Machine-learning estimates for known or invented materials (not first-principles results):

AlBiO3(11-21) surface [P63cm, no. 185] | ML-r2SCAN+rVV10 | ionization energy: 5.8 eV
Ge2KTe4Tl(110) surface [P21/c, no. 14] | ML-r2SCAN+rVV10 | ionization energy: 4.4 eV
Ag2B2HgS7Sn(001) surface [P21, no. 4] | ML-r²SCAN | ionization energy: 5.9 eV
HInP(10-10) surface [P63/mmc, no. 194] | ML-r²SCAN | ionization energy: 4.9 eV